crystal  symmetry  system  functional  surface energy γ [J/m2]
Mn6Al9Ga2Rh9  Cmmm  (010) surface  ML-r²SCAN  1.6